Rough figures, taken from calculations and perturbed at random.

System: I4/mmm TiAl3(101) on I-42m Zr3GeO8(101) (remark: this method failed a lab check: a barrier's change between two metals on one substrate); functional: approximate r2SCAN+rVV10 with HSE06 band edges; hole injection barrier: 5.0 eV.
For the Al₀.₅Ga₀.₅As/GaAs(001) heterojunction with an interfacial F interstitial (sheet concentration of 1.56×10¹⁴ atoms/cm²), approximate HSE06 gives the impurity segregation energy (interface minus bulk Al₀.₅Ga₀.₅As) as about -0.04 eV.
Entry for Hf replacing Ga adjacent to S replacing O (Hf(Ga)–S(O)) in β-Ga₂O₃: approximate r²SCAN relative energy of the most stable configuration found at 3.65 Å separation (q = +1, closest pair set to zero) = -0.9 eV.
The shift in the Schottky barrier for electrons for a-Ti₀.₅₀(Si,Ge)0.50/Si₀.₅Ge₀.₅ interface model 7 with In_Ge in plane 1 (site 3, first shell of 2 Ge and 2 Si), according to approximate HSE06 with spin–orbit coupling, is 0.35 eV.
Next is the MoS₂/MoO₃ vdW heterojunction (remark: unreliable, as it has next to no gap; this method failed a lab check: barrier for holes), where approximate r2SCAN+rVV10 with HSE06 band edges puts the barrier height for holes going from MoO₃ to MoS₂ at -2.77 eV.
Within the approximate r²SCAN approximation, the three-dimensional diffusion barrier (upper limit) for C migration by the interstitial mechanism in Co (P63/mmc, hcp) takes the value about 1.53 eV.
Checked the approximate PBE0 transition level ε(3-/2-) measured from the VBM for La replacing Zr adjacent to W replacing Hf (La(Zr)–W(Hf)) in monoclinic hafnium zirconium oxide HfZrO₄ (No. 7, ordered arrangement of the alloy atoms) and got about 5.33 eV.
According to approximate HSE06 with spin–orbit coupling, the ΔE_seg (bulk reference) for the a-Ti₀.₅₀(Si,Ge)0.50/Si₀.₅Ge₀.₅ interface with C replacing Ge at site 1 of the amorphous film (3 Ti and 3 Ge neighbours, sample 2) equals -0.30 eV.
